Formula  Method  Remark  Formation energy per atom [eV/atom]
Al2O3-SiO2-La2O3 glass (molar ratio 43.7:51.9:4.4)  ML-r2SCAN meta-GGA  a learned potential made the glass  -3.1
amorphous Ge25S40Te35  ML-r2SCAN+D3  a learned potential made the glass  -0.1
Se56Te32Sb12 glass  ML-r2SCAN+D3  a learned potential made the glass  0.0
a-Si-Ta-O-N (cation ratio Si:Ta = 83:17, N/(N+O) = 0.06)  ML-r2SCAN meta-GGA  a learned potential made the glass  -2.8
amorphous Ge11As18Ga21Se22S28  ML-r2SCAN+D3  a learned potential made the glass  -0.4
As32Te29Si26Ge13 glass  ML-r2SCAN+D3  a learned potential made the glass  0.1
amorphous Si83Sc17 oxynitride with 9% N  ML-r2SCAN meta-GGA  a learned potential made the glass  -2.8
S62Sb31Ge7 glass  ML-r2SCAN+D3  a learned potential made the glass  -0.2
amorphous Sb44Sc22Al19Sr15 oxide  ML-r2SCAN meta-GGA  a learned potential made the glass  -2.6
Si0.46Sc0.25Ta0.16Al0.13O1.13N0.51 glass  ML-r2SCAN meta-GGA  a learned potential made the glass  -2.5
Al0.44Ta0.35Ga0.21O1.04N0.54 glass  ML-r2SCAN meta-GGA  a learned potential made the glass  -2.2
SiO2-Ta2O5 glass (molar ratio 69.3:30.7)  ML-r2SCAN meta-GGA  a learned potential made the glass  -2.9
La0.6Si0.32Al0.08O1.21N0.3 glass  ML-r2SCAN meta-GGA  a learned potential made the glass  -3.0
amorphous Pt58La42 oxynitride with 24% N  ML-r2SCAN meta-GGA  a learned potential made the glass  -2.0
SiO2-Sc2O3 glass (molar ratio 91.3:8.7)  ML-r2SCAN meta-GGA  a learned potential made the glass  -3.0
As72Ge28 glass  ML-r2SCAN+D3  a learned potential made the glass  0.0